Output of a DFT surrogate for real and hypothetical materials

[ML-r2SCAN+rVV10 with HSE06 band edges] Pnnm Ti2Se(100) on Pnma SrCaSn(001) (remark: this method failed a lab check): Schottky barrier to the valence band = 0.16 eV
[ML-r²SCAN] Y2In14Au7 (C2/m): real part of the relative permittivity at 633 nm = -16.6